Rough figures, taken from calculations and perturbed at random.

The table lists the approximate HSE06 + SOC electron barrier from the first layer into the second for AlGaAs (Al content 31.25%)/In₀.₃₁₂₅Al₀.₆₈₇₅As₀.₂₅P₀.₇₅, strained to GaAs (001) as about -0.11 eV.
With approximate dielectric-dependent hybrid + SOC, the electron barrier from the first layer into the second for SrTi₀.₅Ge₀.₅O₃/LaGa₀.₇₅Sc₀.₂₅O₃, strained to SrTi₀.₅Ge₀.₅O₃ (001) (remark: this method failed a lab check: barrier for electrons) is about 1.85 eV.
According to approximate dielectric-dependent hybrid + SOC, the electron barrier from the first layer into the second for AgSbO3/LaAl0.75Sc0.25O3 on LaAl0.75Sc0.25O3(001) (remark: this method failed a lab check: barrier for electrons) equals about 4.2 eV.
Next is cadmium telluride/Hg₀.₆₂₅Cd₀.₃₇₅Se₀.₀₆₂₅Te₀.₉₃₇₅, strained to CdTe (001), where approximate HSE06 + SOC puts the electron barrier from the first layer into the second at about -0.9 eV.
For Hg0.4375Zn0.5625Se/GaAs0.5625Sb0.4375 on AlAs0.625Sb0.375(110) (remark: this method failed a lab check: barrier for electrons), the approximate HSE06 + SOC electron barrier from the first layer into the second is 0.5 eV.
The approximate HSE06 + SOC functional places the electron barrier from the first layer into the second for InGaP (In content 31.25%)/AlGaAs (Al content 18.75%), strained to GaAs (001) at -0.1 eV.
The approximate HSE06 + SOC electron barrier from the first layer into the second for InGaP (In content 62.5%)/In₀.₂₅Ga₀.₇₅As₀.₅P₀.₅, strained to In₀.₁₈₇₅Ga₀.₈₁₂₅As (001) is about 0.06 eV.
Method: approximate HSE06 + SOC; property: electron barrier from the first layer into the second; structure: InAsP (P content 12.5%)/indium phosphide, strained to GaP₀.₃₁₂₅Sb₀.₆₈₇₅ (001); value: 0.3 eV.
Approximate HSE06 + SOC predicts the electron barrier from the first layer into the second for Cd0.9375Mg0.0625S/InAs0.1875P0.8125 on InP(110) (remark: this method failed a lab check: barrier for electrons) to be about 0.03 eV.
Evaluating the electron barrier from the first layer into the second for K₀.₅Na₀.₅Ta₀.₂₅Nb₀.₇₅O₃/lanthanum gallate, strained to K₀.₅Na₀.₅Ta₀.₂₅Nb₀.₇₅O₃ (001) (remark: this method failed a lab check: barrier for electrons) with approximate dielectric-dependent hybrid + SOC gives 2.51 eV.
As for CdSTe (Te content 62.5%)/CdMgTe (Cd content 68.75%), strained to CdTe (001), the electron barrier from the first layer into the second with approximate HSE06 + SOC comes out at 0.71 eV.
The predicted electron barrier from the first layer into the second for In₀.₆₈₇₅Ga₀.₃₁₂₅As₀.₁₈₇₅Sb₀.₈₁₂₅/In₀.₁₂₅Al₀.₃₇₅Ga₀.₅Sb, strained to InAs (001), using approximate HSE06 + SOC, is about 0.48 eV.
With approximate dielectric-dependent hybrid + SOC, the electron barrier from the first layer into the second for BaZr₀.₂₅Ti₀.₇₅O₃/YSc₀.₅Lu₀.₅O₃, strained to BaZr₀.₂₅Ti₀.₇₅O₃ (001) (remark: this method failed a lab check: barrier for electrons) is about 3.86 eV.
Method: approximate dielectric-dependent hybrid + SOC; property: electron barrier from the first layer into the second; structure: YLuO₃/PbZr₀.₇₅Sn₀.₂₅O₃, strained to YLuO₃ (001) (remark: this method failed a lab check: barrier for electrons); value: -2.50 eV.
For SiGe (Ge content 78.125%)/SiGe (Ge content 50%), strained to Si₀.₅Ge₀.₅ (001), the electron barrier from the first layer into the second at the approximate HSE06 + SOC level of theory is about -0.21 eV.
For AlGaP (Al content 12.5%)/AlGaP (Al content 25%), strained to GaP (001), the approximate HSE06 + SOC electron barrier from the first layer into the second is about -0.13 eV.
Based on approximate HSE06 + SOC, the electron barrier from the first layer into the second for InAlAs (In content 50%)/AlAsSb (Sb content 68.75%), strained to InP (001) is estimated at about 0.48 eV.
